Q: What does ML-HSE06 give for MgMnN2 (Pnma)?
A: The predicted band gap is 0.3 eV.

Q: What does ML-GW (G₀W₀@r2SCAN) give for BaPbBr$_{2}$F$_{2}$ (P4mm)?
A: The predicted band gap is 5.3 eV.

Q: What does ML-HSE06 give for LiZr$_{7}$Fe$_{9}$F$_{55}$ (Cc)?
A: The predicted band gap is 3.2 eV.

Q: What does ML-PBE0 give for ThSi$_{15}$O$_{32}$ (P1)?
A: The predicted band gap is 7.4 eV.

Q: What does ML-HSE06+D3 give for Hg3Al2Sn6I16Cl8 (P-1)?
A: The predicted band gap is 2.6 eV.

Task: estimate the ML-HSE06 result for Ca$_{2}$H$_{3}$Br (P-3m1).
Answer: predicted band gap 2.4 eV

Task: estimate the ML-HSE06 result for CeAuBr$_{2}$Cl$_{3}$ (Cmce).
Answer: predicted band gap 1.3 eV

Q: What does ML-HSE06 give for Bi$_{3}$Ti$_{3}$Se$_{8}$ (R-3m)?
A: The predicted band gap is 0.0 eV.

Q: What does ML-HSE06 give for SrSn4O9 (C2)?
A: The predicted band gap is 3.7 eV.

Q: What does ML-HSE06 give for Np$_{2}$BiUS$_{6}$ (R3)?
A: The predicted band gap is 1.6 eV.

Task: estimate the ML-evGW0 result for lithium zinc orthosilicate (Li$_{2}$ZnSiO$_{4}$) (Pc).
Answer: predicted band gap 7.7 eV

Task: estimate the ML-HSE06 result for Y8Ge3Te5 (R-3m).
Answer: predicted band gap 0.0 eV

Q: What does ML-HSE06 give for PbPuBr$_{6}$ (C2/m)?
A: The predicted band gap is 1.5 eV.

Task: estimate the ML-HSE06 result for NiPbSrN (P2$_{1}$/m).
Answer: predicted band gap 0.0 eV

Task: estimate the ML-HSE06 result for WAgF6 (#12).
Answer: predicted band gap 2.1 eV

Task: estimate the ML-HSE06 result for Ba$_{2}$ZnN (Cmcm).
Answer: predicted band gap 0.0 eV

Task: estimate the ML-HSE06 result for Mn$_{4}$Sb$_{2}$O$_{9}$ (P-1).
Answer: predicted band gap 2.0 eV

Task: estimate the ML-HSE06 result for CH$_{5}$N$_{5}$O (Fdd2).
Answer: predicted band gap 5.6 eV

Task: estimate the ML-HSE06 result for Na$_{2}$MgSi (P-43m).
Answer: predicted band gap 0.5 eV

Q: What does ML-HSEsol give for Tl$_{24}$SrSe$_{7}$Br$_{40}$ (I-4m2)?
A: The predicted band gap is 1.7 eV.

Q: What does ML-HSE06 give for Sr$_{4}$BCl$_{6}$ (Pbam)?
A: The predicted band gap is 1.0 eV.

Task: estimate the ML-HSE06 result for Ta$_{3}$Zn$_{7}$Hg$_{28}$Te$_{11}$S$_{30}$ (P-3m1).
Answer: predicted band gap 0.0 eV

Q: What does ML-HSE06 give for Pd$_{7}$Se$_{4}$ (P2$_{1}$2$_{1}$2)?
A: The predicted band gap is 0.0 eV.

Q: What does ML-HSE06 give for K$_{3}$NaBe$_{2}$H$_{8}$ (P-3m1)?
A: The predicted band gap is 5.8 eV.

Q: What does ML-HSE06 give for C$_{8}$H$_{7}$NO$_{4}$ (P2$_{1}$/c)?
A: The predicted band gap is 3.4 eV.

Task: estimate the ML-GW (G₀W₀@r2SCAN) result for AgScSe$_{2}$ (R3m).
Answer: predicted band gap 2.0 eV

Task: estimate the ML-HSE06 result for Ra$_{2}$YV$_{3}$O$_{8}$ (P4/mmm).
Answer: predicted band gap 1.3 eV

Q: What does ML-HSE06 give for HfSnTe4 (Pmc21)?
A: The predicted band gap is 0.0 eV.

Q: What does ML-HSE06 give for Ag$_{7}$TlSe (I4/mmm)?
A: The predicted band gap is 0.0 eV.

Q: What does ML-HSE06 give for Cs$_{3}$Ag$_{3}$V$_{2}$S$_{8}$ (C2)?
A: The predicted band gap is 2.0 eV.

Task: estimate the ML-DD-RSH-CAM with spin-orbit coupling result for Ge$_{2}$GaAs (I-42d).
Answer: predicted band gap 0.7 eV

Task: estimate the ML-HSE06 result for Ra$_{2}$SrF$_{6}$ (Immm).
Answer: predicted band gap 8.2 eV